Approximate values from a learned model for possibly hypothetical materials (not first-principles results):

[an ML model of a dielectric-dependent hybrid with spin–orbit coupling] KₓAg₁₋ₓNbO₃ (x = 0.5)/CaZrO₃ heterojunction (substrate: Y₀.₅Bi₀.₅LuO₃(001)) (remark: this method failed a lab check): hole barrier from the first layer into the second layer = 0.83 eV